Estimates for ideal, clean interfaces

Crystal & Theory & Work of separation [J/m²] \\
\hline
Fd-3m SrPd2(100) on Fd-3m TiW(111) [bcc (111)] & ML-r2SCAN+rVV10 & 3.5 \\
NiSb(10-10) (P63/mmc)/BaMoO3(100) (Pm-3m) interface & ML-r2SCAN+rVV10 & 1 \\